Machine-learning estimates for real and hypothetical materials

ML-r2SCAN+U predicts that Ba8HfTi7O24 (No. 107) (for T = 300 K) has a lattice thermal conductivity κ_pure of isotopically pure material of 4 W/(m K).
ML-r2SCAN predicts that K3Bi(BO3)2 (P-1) (at 300 K) has a lattice thermal conductivity κ_pure of isotopically pure material of 0.9 W/(m K).
ML-r2SCAN predicts that BeIn10O16 (R3m) has an average lattice thermal conductivity κL at room temperature without isotope scattering (Boltzmann transport equation, r2SCAN) of 6 W/(m K).
ML-r2SCAN predicts that Ba2LaNbO6 (No. 148) (temperature: 300) has an average lattice thermal conductivity κL at room temperature without isotope scattering (Boltzmann transport equation, r2SCAN) of 1.1 W/(m K).
ML-r2SCAN gives CaScON (No. 29) (for T = 300 K) a lattice thermal conductivity κ_pure of isotopically pure material of 12 W/(m K).
ML-r2SCAN predicts that Cu6GeMoS8 (No. 186) (temperature: 300) has an average lattice thermal conductivity κL at room temperature without isotope scattering (Boltzmann transport equation, r2SCAN) of 6 W/(m K).
ML-r2SCAN gives MgSrNF (No. 160) (for T = 300 K) a lattice thermal conductivity κ_pure of isotopically pure material of 6 W/(m K).
ML-r2SCAN gives LiAl(IO3)4 (No. 2) an average lattice thermal conductivity κL at room temperature without isotope scattering (Boltzmann transport equation, r2SCAN) of 2.1 W/(m K).
ML-r2SCAN predicts that Li3AgPu2Se6 (No. 12) has an average lattice thermal conductivity κL at room temperature without isotope scattering (Boltzmann transport equation, r2SCAN) of 0.9 W/(m K).
ML-r2SCAN predicts that Li6N3H2 (No. 61) has an average lattice thermal conductivity κL at room temperature without isotope scattering (Boltzmann transport equation, r2SCAN) of 3 W/(m K).
ML-r2SCAN+rVV10 predicts that MgZn2Sb2 (No. 164) has an average lattice thermal conductivity κL at room temperature without isotope scattering (Boltzmann transport equation, r2SCAN) of 1.6 W/(m K).
ML-r2SCAN gives Cd2SnSiP4 (No. 71) an average lattice thermal conductivity κL at room temperature without isotope scattering (Boltzmann transport equation, r2SCAN) of 10 W/(m K).
ML-r2SCAN gives Be10SbTe13Ir2Ru (No. 2) (temperature: 300) an average lattice thermal conductivity κL at room temperature without isotope scattering (Boltzmann transport equation, r2SCAN) of 14 W/(m K).
ML-r2SCAN predicts that NdTiNpO6 (No. 33) (temperature: 300) has an average lattice thermal conductivity κL at room temperature without isotope scattering (Boltzmann transport equation, r2SCAN) of 4 W/(m K).
ML-r2SCAN+rVV10 gives Ba2SiS4 (No. 40) an average lattice thermal conductivity κL at room temperature without isotope scattering (Boltzmann transport equation, r2SCAN) of 0.7 W/(m K).
ML-r2SCAN+U gives PbNiF6 (No. 148) (for T = 300 K) a lattice thermal conductivity κ_pure of isotopically pure material of 6 W/(m K).
ML-r2SCAN predicts that Si3S4 (No. 82) (for T = 300 K) has a lattice thermal conductivity κ_pure of isotopically pure material of 4 W/(m K).
ML-r2SCAN gives ZnH2 (No. 122) (temperature: 300) an average lattice thermal conductivity κL at room temperature without isotope scattering (Boltzmann transport equation, r2SCAN) of 6 W/(m K).
ML-r2SCAN+rVV10 gives Al2Cu2Sb2TeSe (No. 31) (temperature: 300) an average lattice thermal conductivity κL at room temperature without isotope scattering (Boltzmann transport equation, r2SCAN) of 8 W/(m K).
ML-r2SCAN gives LaScPd2Bi2 (No. 160) (temperature: 300) an average lattice thermal conductivity κL at room temperature without isotope scattering (Boltzmann transport equation, r2SCAN) of 3 W/(m K).
ML-r2SCAN+U gives CaMn2(PO4)2 (No. 148) (for T = 300 K) a lattice thermal conductivity κ_pure of isotopically pure material of 1.5 W/(m K).
ML-r2SCAN predicts that Ba2GeSnO6 (No. 225) (for T = 300 K) has a lattice thermal conductivity κ_pure of isotopically pure material of 7 W/(m K).
ML-r2SCAN+rVV10 gives AuCuZnGeTe4 (No. 13) (for T = 300 K) a lattice thermal conductivity κ_pure of isotopically pure material of 0.8 W/(m K).
ML-r2SCAN predicts that Ag2Bi4Se7 (No. 164) (for T = 300 K) has a lattice thermal conductivity κ_pure of isotopically pure material of 0.7 W/(m K).
ML-r2SCAN+rVV10 gives Zr3Ni3Bi4 (No. 220) an average lattice thermal conductivity κL at room temperature without isotope scattering (Boltzmann transport equation, r2SCAN) of 3 W/(m K).
ML-r2SCAN gives Ge3WO6 (No. 148) an average lattice thermal conductivity κL at room temperature without isotope scattering (Boltzmann transport equation, r2SCAN) of 2.7 W/(m K).
ML-r2SCAN predicts that CaBeF4 (P21/c) (at 300 K) has a lattice thermal conductivity κ_pure of isotopically pure material of 1.9 W/(m K).
ML-r2SCAN predicts that Na4Be3(AsO4)3Cl (No. 218) (for T = 300 K) has a lattice thermal conductivity κ_pure of isotopically pure material of 5 W/(m K).
ML-r2SCAN gives Zn2Os2S6O (No. 1) (for T = 300 K) a lattice thermal conductivity κ_pure of isotopically pure material of 9 W/(m K).
ML-r2SCAN+U gives Ba2FeRuO6 (Fm-3m) (at 300 K) a lattice thermal conductivity κ_pure of isotopically pure material of 6 W/(m K).
ML-r2SCAN predicts that LiAs2 (No. 29) has an average lattice thermal conductivity κL at room temperature without isotope scattering (Boltzmann transport equation, r2SCAN) of 1.3 W/(m K).
ML-r2SCAN predicts that LiV3O8 (P21/c) has an average lattice thermal conductivity κL at room temperature without isotope scattering (Boltzmann transport equation, r2SCAN) of 2.4 W/(m K).